{"formula": "tetragonal W5Si3(100) on top of orthorhombic Ca2SnO4(010), lattice match 4", "xc": "ML-r2SCAN+rVV10 with HSE06 band edges", "remark": "this method failed a lab check", "n-SBH [eV]": 0.9}
{"formula": "orthorhombic BaPd(010) on top of orthorhombic Al2TiO5(010)", "xc": "ML-r2SCAN+rVV10 with HSE06 band edges", "remark": "this method failed a lab check", "n-SBH [eV]": 0.4}
{"formula": "cubic SrTl(110) on top of orthorhombic AlInN2(100) [wurtzite (11-20)]", "xc": "ML-r2SCAN+rVV10 with HSE06 band edges", "remark": "this method failed a lab check", "n-SBH [eV]": 1.0}
{"formula": "Cmcm Pd3Te2(110) on P212121 BaSiO3(001)", "xc": "ML-r2SCAN+rVV10 with HSE06 band edges", "remark": "this method failed a lab check", "n-SBH [eV]": 3.3}
{"formula": "orthorhombic NiSi(111) on top of orthorhombic GeS(100)", "xc": "ML-r2SCAN+rVV10 with HSE06 band edges", "remark": "this method failed a lab check", "n-SBH [eV]": 0.8}
{"formula": "Pnma ZrPtGe(001) on Pm-3m ScF3(100)", "xc": "ML-r2SCAN+rVV10 with HSE06 band edges", "remark": "this method failed a lab check", "n-SBH [eV]": 2.0}
{"formula": "hexagonal PtSb(10-10) on top of orthorhombic Zr3N4(100)", "xc": "ML-r2SCAN+rVV10 with HSE06 band edges", "remark": "this method failed a lab check", "n-SBH [eV]": 0.4}
{"formula": "tetragonal Sn(110) on top of tetragonal AlInAs2(100) [zincblende (110)]", "xc": "ML-r2SCAN+rVV10 with HSE06 band edges", "remark": "this method failed a lab check", "n-SBH [eV]": 0.7}
{"formula": "Fm-3m Pt(111) on P63/mmc LiO(0001)", "xc": "ML-r2SCAN+rVV10 with HSE06 band edges", "remark": "this method failed a lab check", "n-SBH [eV]": 3.4}
{"formula": "orthorhombic SrSn(010) on top of orthorhombic Y3TaO7(010)", "xc": "ML-r2SCAN+rVV10 with HSE06 band edges", "remark": "this method failed a lab check", "n-SBH [eV]": 0.6}
{"formula": "cubic V(100) on top of tetragonal ZnSnP2(100)", "xc": "ML-r2SCAN+rVV10 with HSE06 band edges", "remark": "this method failed a lab check", "n-SBH [eV]": 0.9}
{"formula": "I4/mmm Gd2BiO2(103) on P21/c HfO2(111)", "xc": "ML-r2SCAN+rVV10 with HSE06 band edges", "remark": "this method failed a lab check; 4f levels left out", "n-SBH [eV]": 1.4}
{"formula": "cubic Pd(110) on top of cubic BaZrO3(100), lattice match 2", "xc": "ML-r2SCAN+rVV10 with HSE06 band edges", "remark": "this method failed a lab check", "n-SBH [eV]": 2.1}
{"formula": "cubic Mo3Ga(110) on top of tetragonal InGaAs2(100) [zincblende (110)]", "xc": "ML-r2SCAN+rVV10 with HSE06 band edges", "remark": "this method failed a lab check", "n-SBH [eV]": 0.1}
{"formula": "cubic HoTl(110) on top of monoclinic As2Se3(010)", "xc": "ML-r2SCAN+rVV10 with HSE06 band edges", "remark": "this method failed a lab check; 4f levels left out", "n-SBH [eV]": 1.1}
{"formula": "hexagonal NiSb(10-11) on top of cubic CrN(100)", "xc": "ML-r2SCAN+rVV10 with HSE06 band edges", "remark": "this method failed a lab check", "n-SBH [eV]": 0.5}
{"formula": "Pm-3m LuPd(100) on P212121 BaSiO3(001)", "xc": "ML-r2SCAN+rVV10 with HSE06 band edges", "remark": "this method failed a lab check", "n-SBH [eV]": 1.0}
{"formula": "tetragonal NbIr(110) on top of cubic GeTe(111)", "xc": "ML-r2SCAN+rVV10 with HSE06 band edges", "remark": "this method failed a lab check", "n-SBH [eV]": 0.2}
{"formula": "hexagonal Ru(0001) on top of tetragonal TbVO4(100)", "xc": "ML-r2SCAN+rVV10 with HSE06 band edges", "remark": "this method failed a lab check; 4f levels left out", "n-SBH [eV]": 0.6}
{"formula": "P-6m2 WN(0001) on P63mc InN(11-20)", "xc": "ML-r2SCAN+rVV10 with HSE06 band edges", "remark": "this method failed a lab check", "n-SBH [eV]": -0.9}
{"formula": "orthorhombic Cr3C2(001) on top of orthorhombic AlGaN2(100) [wurtzite (11-20)]", "xc": "ML-r2SCAN+rVV10 with HSE06 band edges", "remark": "this method failed a lab check", "n-SBH [eV]": 1.6}
{"formula": "cubic TaC(100) on top of orthorhombic Bi2TeO6(110)", "xc": "ML-r2SCAN+rVV10 with HSE06 band edges", "remark": "this method failed a lab check", "n-SBH [eV]": 0.1}
{"formula": "hexagonal Co(0001) on top of rhombohedral CaMgC2O6(10-14)", "xc": "ML-r2SCAN+rVV10 with HSE06 band edges", "remark": "this method failed a lab check", "n-SBH [eV]": 2.9}
{"formula": "tetragonal TiAl3(112) on top of rhombohedral LiNbO3(11-20)", "xc": "ML-r2SCAN+rVV10 with HSE06 band edges", "remark": "this method failed a lab check", "n-SBH [eV]": 0.7}